ZnTe(001)/TaV2 interface by ML-r2SCAN with HSE06 band edges (remark: this method failed a lab check) => n-type Schottky barrier height 1.4 eV
CdTe(001)/ZrNi2Ga interface by ML-r2SCAN with HSE06 band edges (remark: this method failed a lab check) => n-type Schottky barrier height 0.3 eV
H-terminated diamond(111)/Hf2Si interface by ML-r2SCAN with HSE06 band edges (remark: this method failed a lab check) => n-type Schottky barrier height 4.7 eV
4H-SiC(000-1)/Y3Si5 interface by ML-r2SCAN with HSE06 band edges (remark: this method failed a lab check) => n-type Schottky barrier height 2.1 eV
GaN(000-1)/Ti3Ga interface by ML-r2SCAN with HSE06 band edges (remark: this method failed a lab check) => n-type Schottky barrier height 0.3 eV
CoIn3 on GaAs(001) by ML-r2SCAN with HSE06 band edges (remark: this method failed a lab check) => n-type Schottky barrier height 0.7 eV
Y5Ge3 on InAs(110) by ML-r2SCAN with HSE06 band edges (remark: this method failed a lab check) => n-type Schottky barrier height -0.5 eV
GaN(0001)/Au interface by ML-r2SCAN with HSE06 band edges (remark: this method failed a lab check) => n-type Schottky barrier height 1.0 eV
6H-SiC(000-1)/AuCu3 interface by ML-r2SCAN with HSE06 band edges (remark: this method failed a lab check) => n-type Schottky barrier height 1.1 eV
diamond(110)/IrTe2 interface by ML-r2SCAN with HSE06 band edges (remark: this method failed a lab check) => n-type Schottky barrier height 3.9 eV
c-BN(110)/ScNi2 interface by ML-r2SCAN with HSE06 band edges (remark: this method failed a lab check) => n-type Schottky barrier height 2.9 eV
Si(001)/Lu5Si3 interface, with Mg segregation by ML-r2SCAN with HSE06 band edges (remark: this method failed a lab check) => n-type Schottky barrier height 0.2 eV